Output of a DFT surrogate:

According to ML-r2SCAN+rVV10, RbKB2Br8 (space group R-3) has a predicted least direct gap of 5.36 eV. At the ML-r2SCAN meta-GGA level, lithium tetrafluoroberyllate (space group P21/c, no. 14) (T/K = 300) shows a median lifetime (heat carriers) of 4.4 ps. According to ML-r2SCAN meta-GGA, LaCoSi2 (space group I4/mmm) has an elastic constant (C44) of 74.0 GPa. At the ML-r2SCAN meta-GGA level, Ca6Mg4Al4InGa2 (space group Cmmm) shows an interband ε2 (1.25 eV) of 32.5.